ML-r2SCAN+rVV10 predicts that cubic La4AsS3 (space group Pm-3m, #221) has a predicted band gap of 0.0 eV.
ML-r2SCAN+rVV10 gives orthorhombic Cs3Cd(NO3)I4 (space group Pnma, #62) a predicted band gap of 3.5 eV.
ML-r2SCAN predicts that rhombohedral Na2Pd(BrO3)6 (space group R-3, #148) has a predicted band gap of 2.3 eV.
ML-r2SCAN+rVV10 gives tetragonal Hg5TeSe2S2 (space group I-4, #82) a predicted band gap of 0.0 eV.
ML-r2SCAN gives orthorhombic CaAl5 (space group Cmcm, #63) a predicted band gap of 0.0 eV.
ML-r2SCAN+rVV10 predicts that orthorhombic K3YV2Te4O4 (space group Pma2, #28) has a predicted band gap of 0.6 eV.
ML-r2SCAN predicts that tetragonal RbBaTaTi4O9 (space group P4mm, #99) has a predicted band gap of 0.0 eV.
ML-r2SCAN gives orthorhombic Mg4Pd2PtAg (space group Pmmm, #47) a predicted band gap of 0.0 eV.
ML-r2SCAN predicts that hexagonal Ta4ZnSiC2 (space group P-6m2, #187) has a predicted band gap of 0.0 eV.
ML-r2SCAN+rVV10 gives triclinic C10H12I2N2 (space group P-1, #2) a predicted band gap of 2.5 eV.
ML-r2SCAN gives Ga5Si6Ge4Pd5 (space group F-43m) a predicted band gap of 0.0 eV.
ML-r2SCAN+rVV10 predicts that monoclinic LuYAsS (space group C2, #5) has a predicted band gap of 0.0 eV.
ML-r2SCAN gives trigonal SrBi2O4 (space group P321, #150) a predicted band gap of 3.0 eV.
ML-r2SCAN gives triclinic TbSmCr2Ge2O10 (space group P1, #1) (remark: 4f levels left out) a predicted band gap of 2.6 eV.
ML-r2SCAN predicts that monoclinic YSc5Ag3Ir3 (space group C2/m, #12) has a predicted band gap of 0.0 eV.
ML-r2SCAN+rVV10 gives orthorhombic Cs5SrTiAsS8 (space group P2_12_12, #18) a predicted band gap of 1.9 eV.